A fitted model's guesses for real and hypothetical materials:

ML-r²SCAN run on GaGe2 (C2/m) finished: stiffness matrix element C44 = 43.4 GPa
ML-r²SCAN run on NiRu4Al3 (I4/mmm) finished: stiffness matrix element C44 = 149.0 GPa
ML-r2SCAN+rVV10 run on Tl2FeThTe4 (P1) finished: stiffness matrix element C44 = 11.9 GPa
ML-r²SCAN run on Na2Ti2InP4Ir5 (P4/mmm) finished: stiffness matrix element C44 = 30.3 GPa
ML-r²SCAN run on V3Ga3Co9Pd5 (P4/mmm) finished: stiffness matrix element C44 = 114.0 GPa
ML-r2SCAN+rVV10 run on C2H9N4O4As (Cc) finished: stiffness matrix element C44 = 8.8 GPa
ML-r²SCAN run on Rb2ZnP4O12 (Cc) finished: stiffness matrix element C44 = 22.5 GPa
ML-r²SCAN run on SrLaMn2In3Au5 (Amm2) finished: stiffness matrix element C44 = 29.8 GPa
ML-r²SCAN run on Ce2Y8ZrSi11C4 (Ibam) finished: stiffness matrix element C44 = 67.6 GPa
ML-r²SCAN run on Na4La8Zr6Ti3Sb12 (Cm) finished: stiffness matrix element C44 = 33.7 GPa
ML-r2SCAN+rVV10 run on RbBaUS4 (Im-3) finished: stiffness matrix element C44 = 12.9 GPa
ML-r²SCAN run on ZrTaGa4 (C2/m) finished: stiffness matrix element C44 = 95.3 GPa
ML-r²SCAN run on Pb14MoAl (P4/mmm) finished: stiffness matrix element C44 = 12.7 GPa
ML-r²SCAN run on TaGaTe (F-43m) finished: stiffness matrix element C44 = 51.8 GPa
ML-r²SCAN run on TbHfTa2Ge2Pt2 (P1) finished: stiffness matrix element C44 = 88.8 GPa
ML-r²SCAN run on Ca2CuZn4Al3 (P-4m2) finished: stiffness matrix element C44 = 25.9 GPa
ML-r2SCAN+U run on VFeGeSbWO11 (P-1) finished: stiffness matrix element C44 = 116.4 GPa
ML-r²SCAN run on Mg9CoMo2IrPd15 (P4/mmm) finished: stiffness matrix element C44 = 88.3 GPa
ML-r²SCAN run on LaMg2Cu2 (C2/m) finished: stiffness matrix element C44 = 31.1 GPa
ML-r²SCAN run on YAuRu2O6 (Cmcm) finished: stiffness matrix element C44 = 32.4 GPa
ML-r²SCAN run on Zr2In4SnHg (Pm-3) finished: stiffness matrix element C44 = 35.9 GPa
ML-r²SCAN run on MgNiAl3 (P4/mmm) finished: stiffness matrix element C44 = 51.1 GPa
ML-r²SCAN run on Nb2Co2C3 (C2/m) finished: stiffness matrix element C44 = 144.0 GPa
ML-r²SCAN run on La2IrZn16 (R3m) finished: stiffness matrix element C44 = 46.7 GPa
ML-r²SCAN run on Ca13P18 (Iba2) finished: stiffness matrix element C44 = 36.1 GPa
ML-r²SCAN run on Rh7Zr (Fm-3m) finished: stiffness matrix element C44 = 179.9 GPa
ML-r²SCAN run on ScTa2Ga4 (I4/mmm) finished: stiffness matrix element C44 = 78.5 GPa
ML-r²SCAN run on Ti2NbC (Fm-3m) finished: stiffness matrix element C44 = 39.4 GPa
ML-r2SCAN+U run on S6MnO8 (R-3m) finished: stiffness matrix element C44 = 8.6 GPa
ML-r²SCAN run on Mn2MoNi (Fm-3m) finished: stiffness matrix element C44 = 108.2 GPa
ML-r2SCAN+rVV10 run on PdCuPo3 (R-3m) finished: stiffness matrix element C44 = 17.4 GPa
ML-r²SCAN run on Zr3V2ZnPd18 (Pm) finished: stiffness matrix element C44 = 81.3 GPa